Approximate values: calculated results with some random noise added.

Note that the approximate r2SCAN+rVV10 work of separation without relaxation for a Tl(0001) contact to 1L-InSe is 0.38 J m-2.
Approximate DFT-r2SCAN predicts the binding energy of the complex for Al_Ge^× + Y_Ge^•• -> (Al_Ge–Y_Ge)^•• (energy cost of separating the pair) for Y_Ge–Al_Ge in alpha-quartz germania (remark: Al_Ge–Y_Ge can rearrange into a lower defect; the host may rearrange around Al_Ge–Y_Ge(+2); Y_Ge can rearrange into a lower defect; the host may rearrange around Y_Ge(+2); a lower state of Y_Ge(+2) may be missing) to be 0.5 eV.
For Sb for Si in plane 1 (site 2, with 1 Ti and 4 Si as neighbours) at a contact of amorphous Ti0.50Si0.50 on Si, wide sample 9, the approximate HSE06 (Ansatz, unrelaxed, spin orbit: False) electron barrier height shift is about 0.0 eV.
Our approximate DFT-r2SCAN estimate of the binding energy of the complex for O_P^• + V_In′ -> (O_P–V_In)^× (energy cost of separating the pair) for V_In–O_P in ZB indium(III) phosphide (remark: O_P–v_In can rearrange into a lower defect; v_In can rearrange into a lower defect) is 1.5 eV.
Going by approximate PBE0, the binding energy of the complex for N_O′ + Ti_Hf′′ -> (N_O–Ti_Hf)′′′ (energy cost of separating the pair) for Ti_Hf–N_O in monoclinic ordered Hf0.5Zr0.5O2 (#7, atomically ordered alloy) should be about -1.01 eV.
We report the approximate DFT-r2SCAN E(As site, 4th atomic layer of GaAs) − E(main interface site) for C in place of As at the interface of In0.25Ga0.75As on GaAs(001) (1.56×10¹⁴ per cm²) as 0.10 eV.
If approximate DFT-r2SCAN is used for Zr_Y–Ge_Y in bixbyite yttria, the resulting metastable E(+/0) - E_VBM is 2.3 eV.
Checked the approximate r2SCAN with HSE06 band edges ΦBp for LuB2 on AlGaN2(000-1) (remark: this method failed its lab check) and got about 4.0 eV.
We consider Sb in place of As at the interface of AlAs on GaAs(001) (1.56×10¹⁴ per cm²), for which the approximate DFT-HSE06 site-energy difference ΔE (AlAs interior − GaAs interior) is 0.25 eV.
